Within ML-r²SCAN+rVV10, a-Ta0.48Hf0.19Ti0.18Zr0.15O2.24 (remark: a learned potential made the glass) is found to have a ΔEf of -3.29 eV per atom.
ZnSbO3 (R3, No. 146) was studied in ML-r²SCAN (remark: without LO-TO splitting), where its top zone-centre optical mode equals 662 cm-1.
HgLi2SiSe4 (Pmn21, No. 31) was studied in ML-r²SCAN, where its electronic part of the relative permittivity (εel) equals 5.73.
The (010) surface plane of Pt6Fe5W (Cmmm, No. 65) was studied in ML-r²SCAN, where its surface energy equals 2.30 J/m².